Properties predicted by machine learning.

We ran ML-r2SCAN with HSE06 band edges on the ZrCu₅/β-Ga₂O₃(100) interface (remark: this method failed a lab check) and found that its Schottky barrier height for electrons is 0.24 eV.
When the NbAu₂/ZnTe(110) interface is calculated with ML-r2SCAN with HSE06 band edges (remark: this method failed a lab check), the Schottky barrier height for electrons is 1.19 eV.
When the Lu₅Si₃/Si(111) interface, with H segregated at the interface is calculated with ML-r2SCAN with HSE06 band edges (remark: this method failed a lab check), the Schottky barrier height for electrons is 0.21 eV.
When the Sc₃In/SiGe(001) interface is calculated with ML-r2SCAN with HSE06 band edges (remark: this method failed a lab check), the Schottky barrier height for electrons is 0.29 eV.
When the Lu₅Si₃/Si(110) interface, with Mo segregated at the interface is calculated with ML-r2SCAN with HSE06 band edges (remark: this method failed a lab check), the Schottky barrier height for electrons is 0.35 eV.
When the TaMoN/GaN(0001) interface is calculated with ML-r2SCAN with HSE06 band edges (remark: this method failed a lab check), the Schottky barrier height for electrons is 0.63 eV.
When the Au₃Zn/c-BN(110) interface is calculated with ML-r2SCAN with HSE06 band edges (remark: this method failed a lab check), the Schottky barrier height for electrons is 2.26 eV.
We ran ML-r2SCAN with HSE06 band edges on the TaMoN/BAs(110) interface (remark: this method failed a lab check) and found that its Schottky barrier height for electrons is 1.52 eV.
We ran ML-r2SCAN with HSE06 band edges on the FeAl/AlGaN₂(10-10) interface (remark: this method failed a lab check) and found that its Schottky barrier height for electrons is 1.73 eV.
When BaSi6 on AlN(0001) is calculated with ML-r2SCAN with HSE06 band edges (remark: this method failed a lab check), the Schottky barrier height for electrons is 1.74 eV.
We ran ML-r2SCAN with HSE06 band edges on the Sc/β-Ga₂O₃(010) interface (remark: this method failed a lab check) and found that its Schottky barrier height for electrons is 0.10 eV.
We ran ML-r2SCAN with HSE06 band edges on PdGe on InP(001) (remark: this method failed a lab check) and found that its Schottky barrier height for electrons is 0.44 eV.
We ran ML-r2SCAN with HSE06 band edges on the La₃Se₄/Si(001) interface, with Y segregated at the interface (remark: this method failed a lab check) and found that its Schottky barrier height for electrons is 0.16 eV.
When WNi4 on 6H-SiC(0001) is calculated with ML-r2SCAN with HSE06 band edges (remark: this method failed a lab check), the Schottky barrier height for electrons is 1.29 eV.
We ran ML-r2SCAN with HSE06 band edges on Mg2Y on ZnO(000-1) (remark: this method failed a lab check) and found that its Schottky barrier height for electrons is -0.14 eV.
When the MoNi₃/ZnTe(001) interface is calculated with ML-r2SCAN with HSE06 band edges (remark: this method failed a lab check), the Schottky barrier height for electrons is 1.48 eV.
When AgZn on GaN(000-1) is calculated with ML-r2SCAN with HSE06 band edges (remark: this method failed a lab check), the Schottky barrier height for electrons is 1.95 eV.
When the Pd₂B/CdTe(001) interface is calculated with ML-r2SCAN with HSE06 band edges (remark: this method failed a lab check), the Schottky barrier height for electrons is 0.43 eV.
When the NiGa/Ge(110) interface is calculated with ML-r2SCAN with HSE06 band edges (remark: this method failed a lab check), the Schottky barrier height for electrons is 0.55 eV.
We ran ML-r2SCAN with HSE06 band edges on the YGe/F-terminated diamond(110) interface (remark: this method failed a lab check) and found that its Schottky barrier height for electrons is 0.86 eV.
When the Pd₃P/AlN(000-1) interface is calculated with ML-r2SCAN with HSE06 band edges (remark: this method failed a lab check), the Schottky barrier height for electrons is 3.19 eV.
When the NbRh/InAs(001) interface is calculated with ML-r2SCAN with HSE06 band edges (remark: this method failed a lab check), the Schottky barrier height for electrons is -0.35 eV.
When CuSe2 on CdS(10-10) is calculated with ML-r2SCAN with HSE06 band edges (remark: this method failed a lab check), the Schottky barrier height for electrons is 0.74 eV.
When the PdGa₅/GaN(10-10) interface is calculated with ML-r2SCAN with HSE06 band edges (remark: this method failed a lab check), the Schottky barrier height for electrons is 1.08 eV.
When the ScPd₂Ga/β-Ga₂O₃(100) interface is calculated with ML-r2SCAN with HSE06 band edges (remark: this method failed a lab check), the Schottky barrier height for electrons is 0.10 eV.
When Y5Si3 on Ge(110) is calculated with ML-r2SCAN with HSE06 band edges (remark: this method failed a lab check), the Schottky barrier height for electrons is 0.52 eV.
When the MnCoSi/β-Ga₂O₃(001) interface is calculated with ML-r2SCAN with HSE06 band edges (remark: this method failed a lab check), the Schottky barrier height for electrons is 0.60 eV.
We ran ML-r2SCAN with HSE06 band edges on the HfGe/GaN(0001) interface (remark: this method failed a lab check) and found that its Schottky barrier height for electrons is 0.66 eV.
When the NbRh₃/AlN(0001) interface is calculated with ML-r2SCAN with HSE06 band edges (remark: this method failed a lab check), the Schottky barrier height for electrons is 3.29 eV.
When the AuSn/O-terminated diamond(110) interface is calculated with ML-r2SCAN with HSE06 band edges (remark: this method failed a lab check), the Schottky barrier height for electrons is 3.52 eV.
We ran ML-r2SCAN with HSE06 band edges on the Ni₂B/BAs(001) interface (remark: this method failed a lab check) and found that its Schottky barrier height for electrons is 1.38 eV.
When NbSi2 on H-terminated diamond(001) is calculated with ML-r2SCAN with HSE06 band edges (remark: this method failed a lab check), the Schottky barrier height for electrons is 4.87 eV.